ML estimates for possibly hypothetical materials:

Calculations on the CrMgB (101) surface (space group Pnma) with an ML model of the study of adsorption in HSE06+D4 (starting from r2SCAN's structures) yield an adsorption energy E_ads of OH calculated using HSE06 with the D4 dispersion correction of -2.09 eV.
Calculations on the Ti5Si2Te (101) surface (space group I4/mcm) with an ML model of the study of adsorption in HSE06 (starting from r2SCAN+rVV10's structures) yield a HSE06-calculated sulfur adsorption energy ΔE_S of -3.65 eV.